Calculated results with some random noise added

HfZrO4 (Pc), La substituting for Hf immediately neighbouring the Sc-on-Hf substitution, an ordered alloy
functional: approximate HSE06
remark: the host may rearrange around La_Hf–Sc_Hf(0)
transition level above valence band (0/-2): 1.19 eV

baddeleyite-type HfO2, complex of one Nb atom in place of a host Hf atom and one N atom in an interstitial position at nearest-neighbour separation
functional: approximate HSE06
remark: Nb_Hf–N_i(-2) can rearrange into a lower defect; Nb_Hf–N_i(-3) can rearrange into a lower defect; Nb_Hf–N_i can rearrange into a lower defect
transition level above valence band (-2/-3): 5.11 eV

quartz (SiO2) (P3221), C on Si's site next to Sn on Si's site
functional: approximate HSE06
remark: the host may rearrange around C_Si–Sn_Si(-1)
ε(0/-1) − E_V: 6.04 eV

wurtzite ZnO, nearest-neighbor pair of a vacant oxygen site and gallium substituting for zinc
functional: approximate HSE06
+3/+1 level, VBM-referenced: 0.79 eV

α-Al2O3, Hf_Al-Si_Al complex
functional: approximate HSE06
remark: Hf_Al–Si_Al(-4) can rearrange into a lower defect; some electrons of Hf_Al–Si_Al(-4) may be the host's own
ε(-2/-4) above the valence band maximum: 7.7 eV

4H-SiC, substitutional Be on the Si sublattice next to an O atom at an interstitial site
functional: approximate HSE06
remark: Be_Si–O_i can rearrange into a lower defect
-1/-2 ionization level above the VBM: 1.84 eV